Surrogate-model predictions

orthorhombic Nb3B4(001)/orthorhombic RuB2(100) stack
functional: estimated r2SCAN+rVV10
work of separation: 4.5 J/m²